# Learned estimates of DFT results (not first-principles results)

Compound	Functional	Remark	Electron barrier height [eV]
TaMoN contact on Si(001), with interfacial S	ML-r2SCAN with HSE06 band edges	this method failed a lab check	0.47
BaGe on Si(111)	ML-r2SCAN with HSE06 band edges	this method failed a lab check	0.61
NiAs2 contact on GaAs(001)	ML-r2SCAN with HSE06 band edges	this method failed a lab check	0.84
TaPd3 contact on Si(110)	ML-r2SCAN with HSE06 band edges	this method failed a lab check	0.58
FeGe contact on 4H-SiC(0001)	ML-r2SCAN with HSE06 band edges	this method failed a lab check	1.14
FeSn contact on GaSb(110)	ML-r2SCAN with HSE06 band edges	this method failed a lab check	0.34
HfCo contact on GaN(000-1)	ML-r2SCAN with HSE06 band edges	this method failed a lab check	0.60
AuSb2 contact on AlN(000-1)	ML-r2SCAN with HSE06 band edges	this method failed a lab check	3.18
NbNi3 contact on SiGe(001)	ML-r2SCAN with HSE06 band edges	this method failed a lab check	0.65
HfOs contact on diamond(111)	ML-r2SCAN with HSE06 band edges	this method failed a lab check	4.24
VPt2 on β-Ga2O3(001)	ML-r2SCAN with HSE06 band edges	this method failed a lab check	0.41
NbPt2 contact on α-Ga2O3(11-20)	ML-r2SCAN with HSE06 band edges	this method failed a lab check	0.88
MgB2 on GaAs(001)	ML-r2SCAN with HSE06 band edges	this method failed a lab check	0.40
Pd2B on α-Ga2O3(0001)	ML-r2SCAN with HSE06 band edges	this method failed a lab check	1.06
ZrNi2Ga on H-terminated diamond(110)	ML-r2SCAN with HSE06 band edges	this method failed a lab check	4.85
TiB2 on Si(111), with segregated Au	ML-r2SCAN with HSE06 band edges	this method failed a lab check	0.54